Crystal  Functional  Remark  Hole barrier [eV]
α-Co2Si (001)/tetragonal BaSrTi2O6 (100) [perovskite (110)] interface  ML-r²SCAN+rVV10 with HSE06 band edges  this method failed a lab check  3.17
tetragonal NbRu (101)/orthorhombic Ca3GeO (121) interface  ML-r²SCAN+rVV10 with HSE06 band edges  this method failed a lab check  -0.20
tetragonal CuAl2 (101)/defect chalcopyrite ZnAl2Te4 (100) interface  ML-r²SCAN+rVV10 with HSE06 band edges  this method failed a lab check  0.88
body-centered tetragonal Pa (101)/monoclinic Ag2ZnSiO4 (010) interface  ML-r²SCAN+rVV10 with HSE06 band edges  this method failed a lab check  2.17
NiAs-type RhTe (10-10)/chalcopyrite CuAlTe2 (103) interface, lattice match 4  ML-r²SCAN+rVV10 with HSE06 band edges  this method failed a lab check  0.54
Fm-3m VN(100) on Ibam SiSe2(100)  ML-r²SCAN+rVV10 with HSE06 band edges  this method failed a lab check  2.46
Pm-3m ScRh3(110) on P3221 SiO2(10-10)  ML-r²SCAN+rVV10 with HSE06 band edges  this method failed a lab check  4.34
cubic SrHg (110)/cubic GaP (111)A interface, lattice match 2  ML-r²SCAN+rVV10 with HSE06 band edges  this method failed a lab check  1.00
orthorhombic CrB (010)/rhombohedral Ba3As2O8 (01-12) interface  ML-r²SCAN+rVV10 with HSE06 band edges  this method failed a lab check  4.65
Fm-3m Th(100) on Fm-3m SrTe(100), fit 2  ML-r²SCAN+rVV10 with HSE06 band edges  this method failed a lab check  2.00
orthorhombic SrSn (001)/cubic BeSe (110) interface  ML-r²SCAN+rVV10 with HSE06 band edges  this method failed a lab check  2.31
rhombohedral PdCoO2 (0001)/cubic BaZrO3 (100) interface  ML-r²SCAN+rVV10 with HSE06 band edges  this method failed a lab check  2.92
3C-Ag (110)/cubic Cs2GeF6 (111) interface  ML-r²SCAN+rVV10 with HSE06 band edges  this method failed a lab check  6.58
P63mc MoN(10-10) on I4/mmm Ba3In2O6(001)  ML-r²SCAN+rVV10 with HSE06 band edges  this method failed a lab check  2.53
Fm-3m Pt(111) on I4/mmm Sr4As2O(101), fit 2  ML-r²SCAN+rVV10 with HSE06 band edges  this method failed a lab check  0.90
tetragonal Sn (101)/cubic SnTe (100) interface  ML-r²SCAN+rVV10 with HSE06 band edges  this method failed a lab check  -0.16